# Approximate values from a learned model for known or invented materials (not simulated directly)

Crystal, Symmetry, Case, Functional, Remark, Result
C₂₄H₄₀Pa₂O₄, P1̄, -, ML-r²SCAN+rVV10, -, Debye characteristic temperature 294 K
Sr₂AuAl₇, P4̄m2, -, ML-r2SCAN, -, λ_dip (reflectance) 608 nm
Ca₄MgTe₅ (001) surface, Immm, -, ML-r2SCAN, -, estimated energy gap at the surface 1.91 eV
Ta₂TeS₂, P2₁/m, -, ML-r2SCAN, -, stiffness coefficient c12 41 GPa
europium(III) perchlorate (101̄0) surface, P6₃/m, -, ML-r2SCAN, -, mean of the two principal surface stresses (tension positive) 0.36 N/m
NaLuO₂, R3̄m, -, ML-r2SCAN, -, arithmetic mean of the phonon frequencies 284 cm^-1
Cu₃NiP₈Pd₃Pt₉, I4/m, -, ML-r2SCAN, -, 633 nm reflectance 52.6 %
interface between Pb(001) and Sr-terminated SrSnO₃(010), -, -, ML-r²SCAN+rVV10, this method failed a lab check, metal–substrate work of adhesion Wa (not exceeding 2σ_metal) 0.51 J/m²
ZrSn3O8, P-421m, "As on O's site, in the growth that favours it most", ML-r²SCAN+rVV10 with HSE06 band edges, further charges may be stable, defect formation energy at the valence band maximum (q = 0) 3.96 eV
Sr₃TiO₅, P2₁/m, at 300 K, ML-r2SCAN, -, median velocity of the phonons responsible for heat conduction 2.68 km s⁻¹
CuCr₅N₈, F4̄3m, -, ML-r2SCAN, -, width of the widest forbidden frequency range between phonon bands 36 cm^-1
GeMnSe, Pnma, -, ML-r2SCAN, -, arithmetic mean of the phonon frequencies 148 cm^-1
CaPt₄Au₂, P4₂/mnm, -, ML-r2SCAN, -, Q_LSP (−ε′/ε″) at 633 nm 0.26
Al₁₀V₃Ir₅Rh₂O₃₀, P1̄, -, ML-r²SCAN+U, -, mass density 6.96 g/cm³
C15H16CoI3O3S, P-1, -, ML-r²SCAN+rVV10, -, theoretical minimum κL 0.591 W/m-K
NdIr₂Si₂, I4/mmm, -, ML-r2SCAN, -, Pugh ratio (K/G) 1.51
La₃YSn₄O₁₄, R3̄m, -, ML-r2SCAN, -, effective mass of the electron polaron 0.55 m_0
SrCd₃Fe₂TeO₁₀, C2/c, -, ML-r²SCAN shifted to the HSE06 gap, -, estimated absorption onset relative to the band gap 0.611 eV
La₂AlSn₂GeAs₃Se₃, P1̄, -, ML-r²SCAN+rVV10, -, phonon cutoff frequency 373 cm^-1
KSrFe₂Mo₂, P4/mnc, -, ML-r2SCAN, -, imaginary part of the interband dielectric function at 1.5 eV 16.9
Y₆CoIn₂, Imm2, -, ML-r2SCAN, -, magnitude of the spin polarisation P at the Fermi energy 17.9 %
La₄AlVZn₃Ir₃, P4/nmm, -, ML-r2SCAN, -, hyperbolic bandwidth 0.000 eV
BaCd(SeO₃)₂, P2₁/c, -, ML-r2SCAN, -, E(VB) − E(VB−1) 0.001 eV
La₃Mg₃PtPd₂, P6̄2m, -, ML-r2SCAN, -, ρλ product along the best axis 12.9 ×10⁻¹⁶ Ω m²